Values estimated by a neural network for possibly hypothetical materials:

## BaRh3Si2 (P6/mmm, #191)
ML-r²SCAN results
spectral reflectance R(λ) at 550 nm: 56.9 %

## Ru5Ni3 (P4/mmm, #123)
ML-r²SCAN results
localised surface plasmon Q factor (−ε1/ε2) for 633 nm light: 0.56

## Ti4GeC2Te (P-6m2, #187)
ML-r²SCAN results
unscreened Drude plasma energy: 3.82 eV

## MgNiGe2O6 (R3)
ML-r²SCAN shifted to the HSE06 gap results
c-axis refractive index at 589 nm: 1.91

## CuBe(1 0 1) surface (Pmma, #51)
ML-r²SCAN results
direction-averaged surface stress (tensile positive): 1.32 N/m

## Li(110)/bixbyite-structured In2O3(110)
ML-r²SCAN+rVV10 results
remark: this method failed a lab check
work of adhesion (capped at twice the metal surface energy): 1.25 J/m^2

## Nb4Cr8In3Ge3C6 (P-3)
ML-r²SCAN results
minimum principal-axis bare plasma energy ħω_p,min: 0.90 eV

## NaScTi2O6 (R3)
ML-r²SCAN results
cohesive energy including spin-orbit coupling: 6.44 eV/atom